Compound & Symmetry & Theory & Predicted band gap [eV] \\
\hline
orthorhombic Zn$_{10}$Si$_3$O$_{16}$ & Fddd, no. 70 & ML-DFT-HSE06 & 3.8 \\
monoclinic Ba$_9$Mg$_2$Ga$_7$H$_8$Os & C2/m, no. 12 & ML-DFT-HSE06 & 0.0 \\
Sr3Tc4Hg3Pd2O24 & C2/m & ML-DFT-HSE06 & 3.0 \\
CsLi4Ag2SbO6 & R-3m & ML-DFT-HSE06 & 3.0 \\
Ag2 P1 S8 Ta1 Tl4 & P1, #1 & ML-HSEsol & 2.2 \\
triclinic K$_4$Rb$_4$Zn$_{11}$GeTe$_{16}$ & P$\bar{1}$, no. 2 & ML-DFT-HSE06 & 2.2 \\
trigonal bismuth yttrium aluminum oxide (BiY$_{15}$Al$_{32}$O$_{72}$) & P3, no. 143 & ML-DFT-HSE06 & 4.4 \\
tetragonal calcium zinc tin sulfide (Ca$_2$ZnSnS$_4$) & P4/mmm, no. 123 & ML-DFT-HSE06 & 0.2 \\
orthorhombic lanthanum tin oxide (La$_2$SnO$_5$) & Pccn, no. 56 & ML-DFT-HSE06 & 4.2 \\
triclinic ZnCN$_3$H$_6$I$_3$ & P1, no. 1 & ML-DFT-HSE06 & 4.1 \\
monoclinic Cs$_2$NaWPd$_2$RhTe$_6$ & C2/m, no. 12 & ML-DFT-HSE06 & 0.7 \\
CaAg5TePd5 & Cmcm & ML-DFT-HSE06 & 0.0 \\
orthorhombic MgBeSi$_2$N$_4$ & Pmc2$_1$, no. 26 & ML-DFT-HSE06 & 5.7 \\
monoclinic palladium platinum phosphide (PdPtP$_4$) & P2$_1$/c, no. 14 & ML-DFT-HSE06 & 0.6 \\
triclinic barium oxide (Ba$_2$O$_3$) & P$\bar{1}$, no. 2 & ML-DFT-HSE06 & 3.9 \\
monoclinic CsRbGa$_6$Ge$_2$Sb$_4$ & Pm, no. 6 & ML-evGW0 & 0.6 \\
triclinic Fe$_5$AgAs$_2$F$_{26}$ & P$\bar{1}$, no. 2 & ML-DFT-HSE06 & 3.0 \\
SrY2Se4 & C2/m & ML-DD-r2SCANH with spin-orbit coupling & 2.9 \\
monoclinic As$_4$Te$_3$Se$_3$ & Cm, no. 8 & ML-HSE06+D3 & 0.7 \\
orthorhombic magnesium rhenium nitride (MgRe$_2$N$_4$) & Pnnm, no. 58 & ML-DFT-HSE06 & 1.1 \\
monoclinic Bi$_3$SbSe$_6$ & P2$_1$, no. 4 & ML-DFT-HSE06 & 1.2 \\
AlTc3Ge7P28 & Pm & ML-GW (G0W0@r2SCAN) & 0.9 \\
triclinic aluminum indium arsenide (Al$_{11}$In$_6$As$_{32}$) & P$\bar{1}$, no. 2 & ML-GW (G0W0@HSE06) & 0.7 \\
Na2AgRhO4 & P2/m & ML-DFT-HSE06 & 0.9 \\